Estimated by a model fitted to DFT

At the estimated r2SCAN+rVV10 level, an Ir(100)/ErSb(100) stack shows an interfacial work of separation of 3.35 J/m².
At the estimated r2SCAN+rVV10 level, P6/mmm VB2(10-11) on P-3m1 MgI2(01-11) (remark: this method failed a lab check: work of separation) shows an interfacial work of separation of 0.49 J/m².
According to estimated r2SCAN+rVV10, a tetragonal YSi₂(103)/Mo(110) stack has an interfacial work of separation of 3.64 J/m².
According to estimated r2SCAN+rVV10, a PrCd(100)/Rh₂O₃(100) stack (remark: this method failed a lab check: work of separation) has an interfacial work of separation of 4.61 J/m².
According to estimated r2SCAN+rVV10, a FePt(100)/monoclinic BiVO₄(010) stack (remark: this method failed a lab check: work of separation) has an interfacial work of separation of 1.68 J/m².
According to estimated r2SCAN+rVV10, a TaC(100)/Zr(101̄1) stack has an interfacial work of separation of 3.67 J/m².
At the estimated r2SCAN+rVV10 level, a NbB(010)/MoP(0001) stack shows an interfacial work of separation of 5.09 J/m².
According to estimated r2SCAN+rVV10, Pnma Co2Si(101) on I-42d AgGaTe2(101) (remark: this method failed a lab check: work of separation) has an interfacial work of separation of 1.9 J/m².